Neural-network predictions for known or invented materials:

We ran ML-r²SCAN with HSE06 band edges on oxygen substituting for phosphorus in Be5Zn7P8 (space group P-4m2) (at the allowed chemical potentials that minimize its formation energy) (remark: further charges may be stable) and found that its formation energy with the Fermi level at midgap is 2.54 eV. We ran ML-r²SCAN+rVV10 on K2PdCl4 (space group P4/mmm) (remark: without LO-TO splitting) and found that its ω_max(Γ) is 324 cm-1. When interstitial tellurium diffusion in MgAl2Te4 (space group Immm) (path: the easiest) is calculated with ML-HSE06 on a learned potential's paths, the migration barrier Em is 0.39 eV. When fluorine substituting for oxygen in orthorhombic BiVO4 is calculated with ML-r²SCAN with HSE06 band edges (remark: further charges may be stable), the E(1+/0) - E_VBM is 2.52 eV. When Bi2Te2S (space group P2/c) is calculated with ML-r²SCAN+rVV10, the bulk modulus B0 is 27.5 GPa. When the MgCuGe(103) surface (space group I4/mmm) is calculated with ML-r2SCAN, the workfunction is 4.17 eV. When CaGeSeO6 (space group P63) is calculated with ML-r2SCAN, the modulus of elasticity in shear is 66 GPa. When K4HgHBr2Cl11 (space group P2_1/c) is calculated with ML-r²SCAN+rVV10, the modulus of elasticity in shear is 6.3 GPa. We ran ML-PBEsol on BaPt2Sb2 (space group P2_1/m) and found that its predicted Eg is 0.00 eV. When Cs3TlBiZrTe3 (space group R3) is calculated with ML-r2SCAN, the isotopically pure average lattice thermal conductivity at room temperature (r2SCAN, BTE) is 0.240 W/m-K. We ran an ML model of the study of a defect (r²SCAN, against HSE06's band edges) on aluminum substituting for magnesium in BaMg2O3 (space group Immm) (remark: further charges may be stable) and found that its defect formation energy at mid-gap under the most favorable growth conditions is -0.85 eV. We ran ML-HSE06 + spin-orbit coupling on the InAs0.5P0.5/In0.3125Al0.6875As0.75Sb0.25 heterojunction, (110) orientation, at the in-plane lattice constant of GaSb (remark: this method failed a lab check) and found that its band offset CBM(In0.3125Al0.6875As0.75Sb0.25) − CBM(InAs0.5P0.5) is 0.62 eV.